Crystal, Space group, Theory, Onset of direct absorption at 10 per μm [eV]
Zn17O4(AsO6)2(AsO4)4, "P2/m, no. 10", ML-r2SCAN+U shifted to the HSE06 gap, 5.16